Estimates, from a fitted model

Columns: ML-estimated volume per atom [Å³]; ML-estimated highest phonon frequency [cm⁻¹]; ML-estimated thermal conductivity [W/(m K)]; ML-estimated formation enthalpy [eV/atom]; ML-estimated shear modulus [GPa]
AsBrCd3O4 16.58, 731, 1.6, -1.3, 22.8
Li6FeTe3P3S9 22.3, 564, 1.4, -0.9, 12.7
Tm3Al10Co29Si4 [No. 129] 12.46, 445, 9, -0.46, 82
SnH5C2SN6F 11.63, 3775, 1.5, -0.14, 9.1
CoVH2SeO7 11.06, 1922, 1.7, -1.4, 27.0
LaCe3InWC3 20.8, 570, 2.1, -0.45, 43.3
Ca2S2Pt3 19.41, 341, 11, -1.2, 35.0
Ni7Ru [Fm-3m] 11.31, 287, 61, 0.01, 87
Nd2Ni7B3 12.39, 547, 22, -0.47, 68
DyCoCd2 20.1, 199, 20, -0.24, 32.4
Rb2ZnRu(FN)6 15.63, 1386, 1.2, -1.3, 14.5
PrAgP4O12 [No. 14] 13.38, 1258, 1.4, -2.5, 29.8
AsI3O24 16.50, 1195, 1.9, -0.22, 9.3
As2H4BF16 [No. 2] 12.27, 1913, 1.3, -2.1, 6.3
Zr2PbS2N2 17.60, 584, 2.9, -1.4, 51
RbCu2H2Na3N3O 14.91, 2031, 1.6, -0.49, 18.1
Zr0.8Sn0.2Br3.23 33.1, 274, 0.60, -1.5, 6.9
Nd2AgOsO6 [No. 14] 13.34, 708, 1.8, -2.4, 45.5
H2C6Lu0.8Br1.2ClF 16.46, 3136, 2.1, -0.53, 7.3
PbHfSe3 26.3, 214, 0.8, -1.1, 19.5
Sc6WS12 20.4, 425, 2.4, -1.8, 33.8
Na3CN2 14.77, 1752, 3.8, -0.45, 17.2
La7Rh16 18.45, 226, 16, -0.63, 44.0
Sr0.96Ba0.04H2Br2O7 13.81, 1556, 1.1, -0.8, 16.8